Values estimated by a neural network (not simulated directly):

crystal & space group & system & functional & remark & result \\
\hline
Ca$_6$Au$_2$Pt & Immm & - & ML-r2SCAN & - & shear modulus 15 GPa \\
monolayer arsenene on a Ru(10$\bar{1}$0) electrode & - & - & ML-r2SCAN+rVV10 & - & unrelaxed interfacial cleavage energy 3.6 J m⁻² \\
Gd4CuHf2O12 & P-1 & Cu on Gd's site & ML-HSE06 & further charges may be stable & (0/+) donor level above the valence band 0.4 eV \\
SrBiO(SbO4) & P-1 & - & ML-r2SCAN & without LO-TO splitting & maximum zone-center phonon frequency (no LO-TO splitting) 757 1/cm \\